# Surrogate-model predictions for materials that may not exist

- AlNiLa<sub>2</sub>O<sub>6</sub> (#12): ML-r2SCAN+U compression modulus 180 GPa
- 80Ta<sub>2</sub>O<sub>5</sub>–20La<sub>2</sub>O<sub>3</sub> glass (mol%): ML-r2SCAN+rVV10 (remark: a learned potential made the glass) modulus of elasticity 86 GPa
- NaTaO3/AgTa0.75Sb0.25O3 on CaTiO3(001): an ML model of a dielectric-dependent hybrid + SOC (remark: this method failed a lab check) valence band offset (NaTaO<sub>3</sub> relative to AgTa<sub>0.75</sub>Sb<sub>0.25</sub>O<sub>3</sub>) -1.09 eV
- Er2Rh12Ge7 (P-6), (10-10) surface: ML-r2SCAN workfunction 4.41 eV
- CuGa2RhS5 (P21/m), Ga on Rh's site: ML-r2SCAN with HSE06 band edges (remark: further charges may be stable) donor level (0/1+) above E<sub>v</sub> 0.11 eV
- Mo12Ir9Rh2Au (R-3m): ML-r2SCAN estimated energy band gap 0.00 eV
- Au<sub>3</sub>Pd<sub>13</sub>La<sub>4</sub> (#25): ML-r2SCAN E<sub>f</sub> -0.72 eV/atom
- tetragonal Sn(100) on top of tetragonal BaHfN<sub>2</sub>(001): ML-r2SCAN+rVV10 with HSE06 band edges (remark: this method failed a lab check) Schottky barrier Φ<sub>n</sub> 0.87 eV
- Zr<sub>4</sub>Ge<sub>5</sub>As (#63), (1 1 0) facet: ML-r2SCAN γ<sub>surf</sub> 1.33 J/m²
- In<sub>0.1875</sub>Al<sub>0.125</sub>Ga<sub>0.6875</sub>As<sub>0.625</sub>P<sub>0.375</sub>/In<sub>0.125</sub>Al<sub>0.25</sub>Ga<sub>0.625</sub>As heterojunction, strained to Ge (001): ML-HSE06 + SOC (remark: this method failed a lab check) valence band offset (In<sub>0.1875</sub>Al<sub>0.125</sub>Ga<sub>0.6875</sub>As<sub>0.625</sub>P<sub>0.375</sub> relative to In<sub>0.125</sub>Al<sub>0.25</sub>Ga<sub>0.625</sub>As) -0.10 eV
- Al<sub>3</sub>CoY<sub>3</sub>Si<sub>2</sub> (#189), Si_Co + Co_Si antisite pair, charge: 0: ML-r2SCAN energy cost of swapping two nearby atoms 1.44 eV
- amorphous Ta38Si34Hf28 oxynitride with 20% N: ML-r2SCAN+rVV10 (remark: a learned potential made the glass) formation energy -2.76 eV/atom